Er2ZrSeS4 (Pnma) was studied in ML-r2SCAN meta-GGA, where its cell volume per atom equals 20.9 Å^3/atom.